Estimates, from a fitted model

For each compound: ML-estimated fundamental gap [eV]; ML-estimated bulk modulus [GPa]; ML-estimated energy of formation [eV/atom]
Ca1.73Dy0.001Mg0.269Si2O6 (C2/c, No. 15) = 7.49, 100, -3.38
Tl3GeBiTe4 = 0.52, 23, -0.25
LaLi3O8P2 = 7.80, 80, -2.98
RbBHg2Cl2O3 (R32) = 3.98, 24, -1.51
Li1.6Rb0.4CuO2 = 1.93, 58, -1.55
Se6SnTl8 = 0.82, 22, -0.39
Ag3Ho2KTe5 = 1.25, 38, -0.96
O12Ru2SiSr6 = 0.82, 130, -2.73
Mg6NaSe14Si3Y = 2.81, 43, -1.22
Ag5KTe3 = 0.60, 36, -0.33
AgInS0.3Se1.7 = 1.35, 45, -0.47
AsNa3Nb2Se11 = 1.52, 23, -0.72
SmBi(SbCl4)2 = 2.67, 26, -1.37
Cd2Si = 0.51, 63, 0.02
BaFGaS = 2.44, 48, -2.37
Bi3.43Nd0.57Ti3O12 = 3.54, 100, -2.43
LiMg0.9Pt0.1P (F-43m) = 1.82, 54, -0.85
MoS6Sb2 = 1.31, 29, -0.40
Bi6CdHg3Te13 = 0.25, 35, -0.21
Br8Ca9Fe6H2S15 = 1.65, 37, -1.48
Ag3KTe5Y2 = 1.29, 37, -0.99
Al2GeFeSe6 = 1.74, 38, -0.71
Fe2O8W3 = 1.10, 150, -1.85
S8Se3Zr = 1.86, 13, -0.39